| formula | space group | case | theory | remark | result |
|---|---|---|---|---|---|
| GaIrNi2 | P4/mmm, #123 | - | ML-DFT-r2SCAN | - | predicted energy gap 0.00 eV |
| CuNb6Ni | I4/mmm, #139 | - | ML-DFT-r2SCAN | - | ħω_p 4.23 eV |
| Ga2Na2S6Si | Fdd2, #43 | - | ML-DFT-r2SCAN | - | ε∞ (r2SCAN) 4.18 |
| LiMgPt | F-43m, #216 | - | ML-DFT-PBEsol | - | elastic shear modulus 26.3 GPa |
| Ag8Al8S12Se3Te | C2, #5 | V_{Se} | ML-DD-RSH-CAM | further charges may be stable | transition level ε(0/-) measured from the VBM 2.58 eV |
| bilayer ZrTeS | - | - | ML-r2SCAN+rVV10 | this method failed a lab check | interlayer separation energy 0.283 J/m^2 |
| monolayer phosphorene on CoSi2(110) | - | - | ML-r2SCAN+rVV10 with HSE06 band edges | this method failed a lab check | Schottky barrier Φn 0.58 eV |
| F6MgV | C2/m, #12 | - | ML-r2SCAN+U | - | predicted energy gap 1.39 eV |
| ClSbSr2 | I41/amd, #141 | - | ML-r2SCAN+rVV10 | - | me* 0.37 mₑ |
| amorphous Al0.33La0.27Ca0.22Si0.18O1.13N0.23 | - | - | ML-r2SCAN with HSE06's shift | a learned potential made the glass; this method failed a lab check | predicted Tauc band gap 4.49 eV |
| C10H13NO6 | P1, #1 | - | ML-DFT-r2SCAN | - | static dielectric constant ε0 4.04 |
| CuPtVO6 | P42nm | neutral O vacancy, O-rich | ML-DFT-r2SCAN | - | energy of formation 0.91 eV |
| O-terminated diamond (001) with a Zr2Ni overlayer | - | - | ML-r2SCAN with HSE06 band edges | this method failed a lab check | Schottky barrier Φn 3.09 eV |
| CrMn on top of a-Al2O3 | - | - | ML-DFT-r2SCAN | a learned potential made the glass | ideal work of separation with unrelaxed surfaces 2.41 J/m^2 |
| Ge/AlGaAs (Al fraction 0.125) heterostructure on a (001) Si0.75Ge0.25 substrate | - | - | ML-HSE06+SOC | this method failed a lab check | valence-band offset (Ge minus Al0.125Ga0.875As) 0.67 eV |
| Mg3Sm4Tl (10-1) surface | C2/m, #12 | - | ML-DFT-r2SCAN | - | vacuum work function 3.20 eV |